* InAu5Ag5 (P-1): ML-DFT-r2SCAN ωp 7.02 eV
* Y4N3Zn (P4/mmm): ML-DFT-r2SCAN ωp 3.28 eV
* Y4RhIn (C2/c): ML-DFT-r2SCAN ωp 1.93 eV
* Au2Ag8Ga2Ca3 (R3): ML-DFT-r2SCAN ωp 3.61 eV